Task: estimate the ML-r²SCAN result for Cu2RhGaC [P4/mmm, no. 123].
Answer: lowest free-carrier plasma energy 3.17 eV

Q: What does ML-r2SCAN+rVV10 shifted to the HSE06 gap give for C2Na6KN4O4P [Fdd2, no. 43]?
A: The Abbe value is 32.7.